Surrogate-model predictions

surrogate DFT (r2SCAN) run on monoclinic HfO2 (P21/c), V_O-mediated C_O diffusion, doubly negative finished: migration barrier = 3.23 eV